crystal & space group & functional & mean electron mass [m_e] \\
\hline
LiTlPuCl6 & P-31c, No. 163 & ML-r²SCAN+rVV10 & 25.4 \\